# Neural-network predictions (not simulated directly)

According to ML-r²SCAN, ScNiCu<sub>2</sub> (#59) has a formation energy from the elements of -0.24 eV per atom.

At the ML-r2SCAN+rVV10 level, Ca<sub>3</sub>F<sub>2</sub> (#166) shows a modulus of rigidity (G) of 14.7 GPa.

According to ML-r2SCAN+rVV10, a two-layer Sb<sub>2</sub>Se<sub>3</sub> slab (remark: this method failed a lab check) has an interfacial work of separation of 0.302 J m-2.

At the ML-r²SCAN level, the (110) KAlIr<sub>3</sub>As<sub>4</sub> surface (#28) shows an E<sub>surf</sub> of 0.64 J m-2.

According to an ML model of a dielectric-dependent hybrid with spin–orbit coupling, the junction between PbSn<sub>0.5</sub>Ti<sub>0.5</sub>O<sub>3</sub> and LaAl<sub>0.5</sub>Lu<sub>0.5</sub>O<sub>3</sub> grown on Ba<sub>0.5</sub>Pb<sub>0.5</sub>Hf<sub>0.25</sub>Sn<sub>0.75</sub>O<sub>3</sub>(001) (remark: this method failed a lab check) has a conduction band offset ΔE<sub>c</sub> (positive if lower in the first layer) of 2.71 eV.

At the ML-GW (G0W0@r2SCAN) level, Ba<sub>2</sub>ThSi<sub>2</sub>Se<sub>9</sub> (#194) shows a predicted E<sub>gap</sub> of 2.57 eV.

At the ML-r2SCAN+rVV10 level, Li<sub>2</sub>Sn<sub>2</sub>TeSe<sub>2</sub> (#166) (remark: without LO-TO splitting) shows a highest optical phonon frequency at Γ of 321 cm^-1.

According to ML-r²SCAN, ScRuN (#51) has a bare plasma frequency ω<sub>pl</sub> of 4.96 eV.

According to ML-r²SCAN, amorphous SiO2/HfO2 with an oxide layer of 75% In and 25% Dy (remark: a learned potential made the glass; this method failed a lab check; the HfO2 is largely crystalline) has a ΔVt of -0.197 V.

At the ML-r²SCAN level, Ca<sub>4</sub>CeAlCo<sub>3</sub>Si (#99) shows a bare plasma frequency ω<sub>pl</sub> of 1.86 eV.

According to ML-HSE06, NaPTeO<sub>5</sub> (#2) has a predicted E<sub>gap</sub> of 5.18 eV.

According to ML-r²SCAN, the (211) surface of Nb4ZnGa4Ge2B (P4/mcc) has a WF of 4.32 eV.

According to ML-r2SCAN+rVV10, amorphous Al<sub>0.68</sub>Nb<sub>0.32</sub>O<sub>1.82</sub> (remark: a learned potential made the glass) has a formation energy E<sub>f</sub> of -3.07 eV per atom.

According to ML-r²SCAN, YTiAl<sub>3</sub> (#63) has a bare plasma frequency ω<sub>pl</sub> of 2.84 eV.

At the ML-r²SCAN level, K-doped Au at 650 K shows a free energy of grain boundary segregation of -0.95 eV.

At the ML-r²SCAN level, Ca<sub>2</sub>InS<sub>4</sub> (#2) shows a formation energy from the elements of -1.61 eV per atom.

According to ML-r²SCAN, Rb<sub>2</sub>K<sub>2</sub>ZrPo<sub>4</sub> (#62) has a modulus of rigidity (G) of 4.75 GPa.

At the ML-r²SCAN level, the (211) surface of CsMg3PTe2 (P42/mmc) (from the bulk band edges) shows an ionization potential of 4.69 eV.

At the ML-r²SCAN level, the (110) LiZn<sub>2</sub>AlO<sub>4</sub> surface (#31) shows an ionization potential of 6.23 eV.

At the ML-r2SCAN+rVV10 level, NiTe<sub>2</sub>/1L phosphorene shows a work of separation without relaxation of 0.34 J m-2.

At the ML-r²SCAN level, the interface between crystalline Ag<sub>3</sub>Mo and a-ZrO<sub>2</sub> (remark: a learned potential made the glass; this method failed a lab check) shows an effective work function (EWF) of 4.06 eV.

At the ML model of a dielectric-dependent hybrid with spin–orbit coupling level, the junction between K<sub>0.5</sub>Ag<sub>0.5</sub>NbO<sub>3</sub> and NaNbO<sub>3</sub> grown on YScO<sub>3</sub>(001) (remark: this method failed a lab check) shows a conduction band offset ΔE<sub>c</sub> (positive if lower in the first layer) of 0.22 eV.

At the ML-PBEsol level, SrSn<sub>4</sub>O<sub>12</sub> (#229) shows a formation energy from the elements of -1.25 eV per atom.

According to ML-r²SCAN, CrCu<sub>6</sub>Pt<sub>2</sub> (#136) has a predicted E<sub>gap</sub> of 0.00 eV.

According to ML-HSE06, Cu<sub>3</sub>Mo(PO<sub>4</sub>)<sub>4</sub> (#6) has a predicted E<sub>gap</sub> of 1.78 eV.

According to ML-r2SCAN+rVV10, the CaAg (001)/Bi<sub>2</sub>Te<sub>3</sub> (0001) interface (remark: this method failed a lab check) has a separation work of 1.15 J m-2.

At the ML-RPBE level, the (001) ZrTi<sub>2</sub>Ir<sub>3</sub> surface (#123) shows a ΔE_N (RPBE) of -1.52 eV.

At the ML-r2SCAN with HSE06 band edges level, a V<sub>3</sub>Sn/diamond (111) Schottky junction (remark: this method failed a lab check) shows an electron Schottky barrier of 3.86 eV.

At the ML-r2SCAN+rVV10 with HSE06 band edges level, a film of TiN (001) on SrMoO<sub>4</sub> (112) (scheelite structure) shows an electron Schottky barrier of 0.49 eV.

According to ML-r²SCAN, Ni<sub>3</sub>Zn<sub>2</sub>As (#166) has a formation energy from the elements of -0.18 eV per atom.

At the ML-r²SCAN level, LiMn4Si4Ag7Se8S8 (C2) shows an ε<sub>∞</sub> of 6.30.

According to ML-r²SCAN, Re in Mo at 900 K has a free energy of grain boundary segregation of -0.27 eV.